Rough figures, taken from calculations and perturbed at random

Formula & Symmetry & System & Method & Remark & Result \\
\hline
monoclinic zirconium oxide & - & vacancy-mediated Ga diffusion on the Zr sublattice, charge state -5 & approximate DFT-HSE06 & The guest and the vacancy have formal charges of one sign, so they may repel, and be kept together only by the definition & migration barrier (along [0 1 0]) 2.48 eV \\
zinc-blende cadmium(II) telluride & - & interstitial Au diffusion, charge state +1 & approximate DFT-HSE06 & - & migration barrier (in all three dimensions) 0.16 eV \\
GeO2 & P3121 & S migration by the vacancy mechanism, α-quartz, on O's site, paired with a vacancy of O, charge 0 & approximate DFT-r2SCAN & The program warned of excitonic_instability at the lowest form or on the highest hop, so an electronic state may not be the lowest; At the highest saddle the closed shell isn't the lowest electronic state & migration barrier (along [0 0 1]) 3 eV \\
rock-salt magnesium monoxide & - & interstitial Ga diffusion, charge state +1 & approximate DFT-r2SCAN & - & migration barrier (in all three dimensions) 1.57 eV \\